ML estimates for possibly hypothetical materials (not first-principles results)

ML-r²SCAN predicts that TiFe on Si(110) has an areal energy density of the interface of 0.6 J m⁻².

ML-r²SCAN gives MoNi4/InAs(001) an areal energy density of the interface of 0.7 J m⁻².

ML-r²SCAN gives YPb2/AlGaAs2(110) an areal energy density of the interface of 0.0 J m⁻².

ML-r²SCAN predicts that ZrOs2/diamond(001) has an areal energy density of the interface of 3.7 J m⁻².

ML-r²SCAN gives ZrSi/Ga2AsP(001) an areal energy density of the interface of 0.5 J m⁻².

ML-r²SCAN predicts that Hf2Ni/α-Ga2O3(11-20) has an areal energy density of the interface of -5.2 J m⁻².

ML-r²SCAN gives In/CdTe(001) an areal energy density of the interface of 0.1 J m⁻².

ML-r²SCAN gives NbAu2 on InAlAs2(001) an areal energy density of the interface of 1.0 J m⁻².